Crystal, Functional, Remark, Formation energy per atom [eV/atom]
glassy Si₀.₄₅B₀.₃₈P₀.₁₇O₁.₈₉, ML-r2SCAN+rVV10, a learned potential made the glass, -2.68
melt-quenched amorphous Mo₀.₇₅B₀.₁₉Si₀.₀₆, ML-r2SCAN meta-GGA, a learned potential made the glass, 0.06
melt-quenched amorphous Co₀.₉₁P₀.₀₅Mo₀.₀₄, ML-r2SCAN meta-GGA, a learned potential made the glass, 0.09
amorphous Ti55Hf18Au15Te12 oxide, ML-r2SCAN+rVV10, a learned potential made the glass, -2.88
glassy Te₀.₈₆Ga₀.₁₄, ML-r2SCAN+rVV10, a learned potential made the glass, -0.02
glassy Ta₀.₆₉Ge₀.₂₅Ti₀.₀₄Nb₀.₀₂O₂.₃₅, ML-r2SCAN+rVV10, a learned potential made the glass, -2.74
melt-quenched amorphous Fe₀.₆₆P₀.₁₇Si₀.₁₇, ML-r2SCAN meta-GGA, a learned potential made the glass, -0.15
glassy silicon aluminum calcium oxynitride (Si₀.₄₁Al₀.₃₈Ca₀.₂₁O₁.₂₄₄N₀.₂₃₇), ML-r2SCAN+rVV10, a learned potential made the glass, -2.84
glassy silicon aluminum oxynitride (Si₀.₉Al₀.₁O₀.₆₇N₀.₈₅₃), ML-r2SCAN+rVV10, a learned potential made the glass, -1.82
amorphous Ta53Si27Hf20 oxide, ML-r2SCAN+rVV10, a learned potential made the glass, -3.12
glassy S₀.₃₆Ge₀.₃₃Te₀.₃₁, ML-r2SCAN+rVV10, a learned potential made the glass, -0.12
amorphous Ta69W31 oxide, ML-r2SCAN+rVV10, a learned potential made the glass, -2.75